{"compound": "amorphous Al₀.₅₁La₀.₃₈B₀.₁₁O₁.₅", "method": "ML-r2SCAN+rVV10", "remark": "a learned potential made the glass", "E-modulus [GPa]": 91}
{"compound": "scandium bromide", "space_group": "No. 167", "method": "ML-r²SCAN", "compression modulus [GPa]": 18.0}
{"compound": "YIn on GaN(0001)", "method": "ML-r²SCAN", "interface energy per unit area [J m⁻²]": 0.25}
{"compound": "Te2H8Li2N10O3", "space_group": "P-1", "method": "ML-r2SCAN+rVV10", "formation energy per atom [eV per atom]": -0.36}
{"compound": "(100) BaAg2SiSe4 surface", "space_group": "No. 23", "method": "ML-r2SCAN+rVV10", "ionization potential [eV]": 5.07}
{"compound": "Ba6Ni5Ge15", "space_group": "R32", "method": "ML-r2SCAN+U", "G-modulus [GPa]": 38.2}
{"compound": "Sc", "space_group": "Fm-3m", "system": "dilute Sn solute", "method": "ML-r²SCAN", "solution energy referenced to the solute's elemental chemical potential [eV]": -1.88}
{"compound": "Sr4N2Se", "space_group": "No. 63", "system": "absolute temperature 300 K", "method": "ML-r²SCAN", "lattice thermal conductivity without isotope scattering [W/m-K]": 1.79}
{"compound": "Cu host with Se solute at T = 850 K", "method": "ML-r²SCAN", "grain boundary segregation free energy [eV]": -0.78}
{"compound": "HfTiGe6O16", "space_group": "P1", "system": "(111) surface, from the bulk band edges", "method": "ML-r²SCAN", "ionization potential [eV]": 8.33}
{"compound": "CsRb3Na4Tl3Cl11", "space_group": "P21/m", "method": "ML-r2SCAN+rVV10", "hole effective mass mh* [m_0]": 3.3}
{"compound": "SrBaGe", "space_group": "No. 62", "method": "ML-r²SCAN", "hole effective mass mh* [m_0]": 0.55}
{"compound": "(101) La3Y2S surface", "space_group": "No. 2", "method": "ML-r2SCAN+rVV10", "surface energy γ [J m⁻²]": 0.92}
{"compound": "Ru host with In solute at T = 900 K", "method": "ML-r²SCAN", "grain boundary segregation free energy [eV]": -0.72}
{"compound": "BaSr2Te3", "space_group": "P-3m1", "method": "ML-r2SCAN+rVV10", "remark": "without LO-TO splitting", "maximum zone-center phonon frequency (no LO-TO splitting) [cm-1]": 155}
{"compound": "IrTe2/ML ZrSe2 contact", "method": "ML-r2SCAN+rVV10 with HSE06 band edges", "remark": "this method failed a lab check", "n-type Schottky barrier [eV]": 0.26}
{"compound": "junction between ZnxCd1−xSe (x = 0.4375) and AlAs1−xSbx (x = 0.4375) on a (001) InP substrate", "method": "ML-HSE06+SOC", "remark": "this method failed a lab check", "valence-band offset (Zn0.4375Cd0.5625Se minus AlAs0.5625Sb0.4375) [eV]": -0.92}
{"compound": "silicon arsenide", "space_group": "No. 12", "system": "O substituting for As", "method": "ML-HSE", "remark": "further charges may be stable", "acceptor ionization energy (0/-1) [eV]": 0.73}
{"compound": "Ag(110)/ML antimonene contact", "method": "ML-r2SCAN+rVV10", "unrelaxed work of separation W_sep [J m⁻²]": 0.91}
{"compound": "Fe2H2BrCl3", "space_group": "No. 156", "method": "ML-r2SCAN+rVV10", "CBM effective mass [m_0]": 16.3}
{"compound": "Y3Mn2Ga9", "space_group": "No. 71", "method": "ML-r²SCAN", "G-modulus [GPa]": 57}
{"compound": "junction between InxGa1−xAs (x = 0.5625) and AlxGa1−xAs (x = 0.25) on a (001) InP substrate", "method": "ML-HSE06+SOC", "remark": "this method failed a lab check", "valence-band offset (In0.5625Ga0.4375As minus Al0.25Ga0.75As) [eV]": -0.02}
{"compound": "CuF3", "space_group": "P6322", "system": "(20-21) surface", "method": "ML-r²SCAN", "ionization potential [eV]": 9.21}
{"compound": "a-Al2O3–largely disordered LaTc interface, interfacial oxygen 2 nm⁻²", "method": "ML-r²SCAN", "remark": "a learned potential made the glass; this method failed a lab check", "effective work function of the metal on the dielectric [eV]": 3.02}
{"compound": "(110) Ti6O2N surface", "space_group": "No. 58", "method": "ML-r²SCAN", "surface energy γ [J m⁻²]": 2.30}
{"compound": "(010) lithium metatitanate surface", "space_group": "No. 36", "method": "ML-RPBE", "RPBE adsorption energy of N [eV]": 2.53}
{"compound": "SrCaAg10Pd12", "space_group": "P-3m1", "method": "ML-r2SCAN+rVV10", "G-modulus [GPa]": 41.0}
{"compound": "(100) Lu3Ga5 surface", "space_group": "No. 62", "method": "ML-r²SCAN", "surface energy γ [J m⁻²]": 1.27}
{"compound": "rhombohedral CaCN2(01-12)/rhombohedral CdCl2(0001) interface", "method": "ML-r2SCAN+rVV10", "remark": "this method failed a lab check", "ideal work of separation [J m⁻²]": 0.22}
{"compound": "a-Si22.7Zr7Ti3.7O66.7", "method": "ML-r2SCAN+rVV10", "remark": "a learned potential made the glass", "E-modulus [GPa]": 69}
{"compound": "AgTa0.75Nb0.25O3/CaSnO3 on KSbO3(001)", "method": "an ML model of a dielectric-dependent hybrid+SOC", "remark": "this method failed a lab check", "conduction-band offset (CaSnO3 minus AgTa0.75Nb0.25O3) [eV]": 0.70}
{"compound": "(010) V4In3As6Pd2 surface", "space_group": "No. 44", "method": "ML-r²SCAN", "WF [eV]": 4.48}